We used a machine-learned model to estimate what the named method would give for every value below; these are not calculations or measurements. Some random noise has been added.

Property: total binding energy; system: the vacancy-centred AlSb3V cluster in α-Ge (remark: all defects neutral); ML-HSE06 value: 5.10 eV.
The interfacial work of separation that ML-r2SCAN+rVV10 assigns to an overlayer of NiAl (110) on MgF₂ (100) with Mg at 0.58 monolayer coverage at the buried interface (remark: this method failed a lab check: a work of adhesion's change between two substrates) is 0.6 J/m^2.
The relaxed separation energy per unit area that ML-r2SCAN+rVV10 assigns to a layer of Sn (100) on a substrate of Li₃PO₄ (110) with 1.1e15 C atoms per square centimetre sandwiched between them (remark: this method failed a lab check: a work of adhesion's change between two substrates) is 0.4 J/m^2.
We report the ML-HSE06 E_b (neutral defects, positive = bound) for substitutional scandium on the copper site adjacent to the zirconium interstitial in cuprite (red copper oxide) as 2.3 eV.
Within ML-r2SCAN, the interface segregation energy (lowest-energy interface site minus semiconductor bulk site) for an interface between PdH (relaxed from COD 1539199) and Ge (110) containing a single Al atom replacing Ge (remark: an idealized interface) comes to -1.54 eV.
Entry for a substitutional Bi atom placed at the MoN (rock salt)-on-Si (001) interface (remark: an idealized interface): ML-r2SCAN segregation energy (negative when the best interface site is more stable than a site inside the semiconductor) = about -0.7 eV.
The Eb (neutral defects, positive = bound) for the Al_Si–Ti_Si complex in diamond cubic Si, according to ML-HSE06, is 0.26 eV.
ML-r2SCAN+rVV10 | a layer of Ta (110) on a substrate of HfC (001) with 10.3 atoms of N per square nanometre sandwiched between them (remark: this method has passed no lab check, and failed one on pairs that react) | relaxed separation work | about 1.8 J/m^2
Based on ML-HSE06, the total vacancy-dopant binding energy for the Zn3CV cluster in diamond cubic silicon (remark: all defects neutral) is estimated at 5.43 eV.
In the case of Er on Si (111) with one Al atom in place of a host Si atom at the interface (remark: an idealized interface), the dopant segregation energy from ML-r2SCAN is about -0.8 eV.
The binding energy for neutral defects (positive means attraction) for a pair made of Zn at the Si position and Hf at the Si position (Zn_{Si}–Hf_{Si}) in zircon-type ZrSiO4, according to ML-HSE06, is 0.5 eV.
[ML-r2SCAN] The energy of segregation (dopant at the optimal interface site minus dopant in the semiconductor) for interstitial Al at the buried interface of Na (bcc)-covered Si (110) (remark: an idealized interface) is about -2.0 eV.
Based on ML-r2SCAN, the relaxed work of separation for Bi (0001) in contact with Ti-terminated TiB₂ (0001) across an interface containing an amount of C equivalent to 2.29 ML (remark: not checked against measurements) is estimated at 0.6 J/m^2.
When a Ni dopant on an In site adjacent to the Pt interstitial in CuAu-type In₀.₅Ga₀.₅As (an ordered alloy) is treated with ML-HSE06, the pairing energy for neutral defects (energy cost of separating the pair) is about 1.0 eV.
Our ML-r2SCAN+rVV10 estimate of the relaxed separation work for the Cu (001)/MgB₂ (101̄1) junction incorporating 6.2 atoms of P per square nanometre (remark: this method has passed no lab check, and failed one on pairs that react) is 2.3 J/m^2.
Next is the interface between Ag (111) and W-terminated WC (0001) containing F at a coverage of 0.86 ML (remark: not checked against measurements), where ML-r2SCAN puts the work of separation at 0.3 J/m^2.
The relaxed separation work that ML-r2SCAN+rVV10 assigns to the Cr (110)/Na₂O (111) boundary decorated with S at 0.88 monolayer coverage (remark: this method failed a lab check: a work of adhesion's change between two substrates) is about 0.3 J/m^2.
